# Estimates from a network trained on simulations for real and hypothetical materials

Within ML-r²SCAN+rVV10, amorphous In7Se61Zr32 (remark: a learned potential made the glass) is found to have a material density of 5.39 g/cm³. Cd migration by the interstitial mechanism in CdFe2O4 (Imma) (charge: 2, path: the easiest) was studied in ML-HSE06 on a learned potential's paths, where its diffusion energy barrier equals 0.10 eV. NaCrO3 (Pnma) was studied in ML-r²SCAN, with HSE06's ε∞, where its static dielectric constant ε_0 equals 7.0. Hf3Cd2In3Ag3Te20 (P3m1) was studied in ML-r²SCAN+rVV10 (remark: without LO-TO splitting), where its highest phonon wavenumber at q = 0 (without LO–TO splitting) equals 204 1/cm. A neutral nitrogen-site vacancy (V_N) in Zr9Ti6In5N5 (Pmm2) (N-rich growth conditions) was studied in ML-DFT-r2SCAN, where its defect formation energy equals 4.35 eV. amorphous As25Ge39Se25Te11 was studied in ML-r²SCAN+rVV10 (remark: a learned potential made the glass), where its material density equals 4.94 g/cm³. an AlGa2Cu8Pd(130) slab (Immm) was studied in an ML model of the study of adsorption in HSE06+D4 (starting from r²SCAN's structures), where its HSE06+D4 adsorption energy of hydrogen equals -0.49 eV. the interface of NaSbO3 with SrSnO3, (001) orientation, at the in-plane lattice constant of PrScO3 was studied in an ML model of a dielectric-dependent hybrid + spin-orbit coupling (remark: this method failed a lab check), where its conduction band step from the first layer to the second layer equals 1.48 eV. Within ML-r²SCAN+rVV10, the RuAl(110)/BeAl2O4(100) interface (remark: this method failed a lab check) is found to have a work of separation of 1.72 J m⁻². a CaCuCoB6(130) slab (Imm2) was studied in ML-DFT-r2SCAN, where its workfunction equals 4.13 eV. Within ML-r²SCAN+rVV10, amorphous Al2O3/Li2O-doped SiO2 (16.2 mol% Al2O3 and 3.6 mol% Li2O) (remark: a learned potential made the glass) is found to have an elastic modulus of 75 GPa. the CdSe(0001)/HfNi2Si2 interface was studied in ML-r²SCAN with HSE06 band edges (remark: this method failed a lab check), where its electron Schottky barrier equals -0.40 eV. Within ML-DFT-r2SCAN, Li2SrTa2O7 (I4/mmm) is found to have a modulus of rigidity of 84 GPa. Ba3ThMg2Nb6Ga8 (P1) was studied in ML-DFT-r2SCAN, where its predicted band gap equals 0.00 eV. a NbTe2I2(001) slab (P-1) was studied in ML-r²SCAN+rVV10, where its ionization potential equals 5.12 eV. ZnCr4SiAu3 (Pm-3m) was studied in ML-DFT-r2SCAN, where its Drude plasma frequency equals 3.39 eV. MoSb2O6 (P-1) was studied in ML-r²SCAN+rVV10, where its m_h equals 1.74 m0. Within ML-r²SCAN+rVV10, SrGaP (P3m1) is found to have an E_f of -0.91 eV atom⁻¹. Within ML-r²SCAN+rVV10, amorphous Bi0.67Ba0.33OxNy (N/(N+O) = 0.55) (remark: a learned potential made the glass) is found to have an elastic modulus of 32.2 GPa. the ZrTe2/1L-α-In2Se3 (tetrahedral In down) contact was studied in ML-r²SCAN+rVV10, where its unrelaxed separation energy per unit area equals 0.26 J m⁻². amorphous Mg0.62Si0.29Sc0.09OxNy (N/(N+O) = 0.23) was studied in ML-DFT-HSE06 (remark: a learned potential made the glass), where its predicted band gap including tail states equals 4.00 eV. Within ML-DFT-HSE06, ScB2N3 (Cmc2_1) is found to have a predicted band gap of 3.27 eV. Within ML-r²SCAN with HSE06 band edges, a nitrogen-on-oxygen substitution (N_O) in La2Si2O7 (P-1) (growth conditions most conducive to defect formation) (remark: further charges may be stable) is found to have a formation energy ΔE_f with the Fermi level at the center of the bandgap of 0.86 eV. Within ML-r²SCAN with HSE06 band edges, a selenium-site vacancy (V_Se) in CuIn3Se5 (P1) (growth conditions most conducive to defect formation) (remark: further charges may be stable) is found to have a formation energy ΔE_f with the Fermi level at the center of the bandgap of 1.20 eV.